CuS2 (P21/c, No. 14)
functional: ML-r2SCAN and PBEsol
ε(0): 13.1

Y2CoVN4 (C2/m)
functional: ML-r2SCANh
ε(0): 47.2

AlLiS2O8 (P4/ncc, No. 130)
functional: ML-r²SCAN
ε(0): 6.23

BiLaK2O4 (P2/m, No. 10)
functional: ML-r²SCAN
ε(0): 36.3

GaRbO2 (R-3m, No. 166)
functional: ML-r²SCAN
ε(0): 13.5

SnCuSc3S7 (P63, No. 173)
functional: ML-r²SCAN
ε(0): 15.5

KNa7Pb2O7 (P21/m)
functional: ML-r2SCAN and HSE06
ε(0): 10.1

BeGa2S4 (I-42m)
functional: ML-r²SCAN
ε(0): 8.4